Approximate values: calculated results with some random noise added.

For aluminum replacing hafnium paired with tantalum replacing hafnium in ferroelectric orthorhombic HfO2, the approximate PBE0 association energy ((Al_{Hf}-Ta_{Hf})[+1] formed from Al_{Hf}[0] + Ta_{Hf}[+1], isolated defects minus complex) is about 0.16 eV.
Within the approximate DFT-r2SCAN approximation, the ΔG_seg at grain boundaries for Re in Pt at 500 K takes the value 0.09 eV.
For the LaInO3 (001)–Sb (0001) interface (remark: this method failed a lab check: a work of adhesion's change between two substrates), the approximate r2SCAN+rVV10 interface separation energy is 0.0 J/m2.
Evaluating the barrier height for electrons going from the substrate to the film for the KAuO2 (011)/BiF3 (010) interface with approximate r2SCAN+rVV10 with HSE06 band edges gives -0.77 eV.
For beryllium replacing gallium paired with a gallium vacancy in monoclinic Ga2O3 (remark: Be_Ga–v_Ga(0) can rearrange into a lower defect; Be_Ga–v_Ga can rearrange into a lower defect), the ε(0/-2) − E_v at the approximate PBE0 level of theory is 1.9 eV.
For the work of separation without relaxation of the single-layer GaTe/RuO2 (110) interface, approximate r2SCAN+rVV10 yields about 0.17 J/m2.
For a system consisting of the SrCu2O2 (100)/rhombohedral MoS2 (0001) interface, the approximate r2SCAN+rVV10 with HSE06 band edges barrier height for holes going from the film to the substrate is -0.17 eV.
At the approximate DFT-r2SCAN level, the minimum segregation energy for Ni in hcp Co at 700 K is 0.01 eV.
Approximate DFT-r2SCAN | Tl in place of Ge or Si at the interface of Ge on Si0.25Ge0.75(001) (1.59×10¹⁴ per cm²) (remark: the alloy is an ordered stand-in) | E_seg (from bulk Ge) | -0.04 eV
